# Properties predicted by machine learning for possibly hypothetical materials (not calculations)

1. Cs$_2$LiGdHCl$_5$ in Amm2: ML-r²SCAN crystallographic density D$_x$ 3.62 g cm⁻³
2. BaF7Ta in Pa-3, no. 205, 300 K: ML-r²SCAN heat-capacity-weighted anharmonic linewidth-to-frequency ratio in percent 4.75
3. LiCeBiSe$_4$ in Imma: ML-r2SCAN + SOC spin splitting Δ$_{CB}$ 0.0 meV
4. CaLaRh$_3$ in Cmcm: ML-r²SCAN spectral width of the hyperbolic regime 0.000 eV
5. ZrOF$_2$ in Pnna: ML-r²SCAN single-crystal elastic constant C44 53.7 GPa
6. Ni$_2$VGa in P4/mmm: ML-r²SCAN plasmonic figure of merit −ε′/ε″ at 633 nm 0.02
7. Li3AlO3 in C2/m: ML-r²SCAN universal anisotropy index A^U 0.66
8. Ca3AcGa6Cu14 in I4/mcm: ML-r²SCAN interband imaginary permittivity ε″ at 2 eV 13.1
9. TiGaP in Pnma: ML-r²SCAN F$_{vib}$(1000 K) -312 meV per atom
10. Bi$_3$Se$_2$O in C2/c: ML-r²SCAN lowest Drude plasma frequency 1.15 eV
11. Cu$_3$Zn(OH)$_6$F$_2$ in R$\bar{3}$m: ML-r²SCAN bandgap pressure coefficient α$_P$ -8 meV/GPa
12. Cs$_2$LaAsS$_4$ in F$\bar{4}$3m: ML-r2SCAN+rVV10 m$_e$* (DOS) 1.87 mₑ
13. LaCuNb$_2$O$_7$Br in P4/mmm: ML-r²SCAN effective mass of electrons in the (001) plane 1.73 mₑ
14. La$_3$Y$_2$Co$_2$ in C2/m: ML-r²SCAN atomization energy per atom with SOC 4.13 eV per atom
15. Na$_2$Fe$_2$Cu$_2$TaVSe$_8$ in P1: ML-DD-r2SCANH with spin-orbit coupling excess of the smallest direct bandgap over the fundamental bandgap at the DD-r2SCANH level 0.065 eV
16. Zn2MgS3 in Cc: ML-r²SCAN largest gap in the phonon spectrum 23 1/cm